# Machine-learning estimates for materials that may not exist (not first-principles results)

Within ML-r2SCAN+rVV10 with HSE06 band edges, Ag(111) on top of AlN(0001)B, lattice match 2 (remark: this method failed a lab check) is found to have a Schottky barrier to the conduction band of 3.29 eV.

Fd-3m NdPt2(110) on F-43m ZnS(110) was studied in ML-r2SCAN+rVV10 with HSE06 band edges (remark: this method failed a lab check; 4f levels left out), where its Schottky barrier to the conduction band equals 1.46 eV.

P63/mmc Mg(10-11) on I-4 BAsO4(100) was studied in ML-r2SCAN+rVV10 with HSE06 band edges (remark: this method failed a lab check), where its Schottky barrier to the conduction band equals 1.10 eV.

Within ML-r2SCAN+rVV10 with HSE06 band edges, MoSi2(001) on top of BaCu2O2(112) (remark: this method failed a lab check) is found to have a Schottky barrier to the conduction band of 0.77 eV.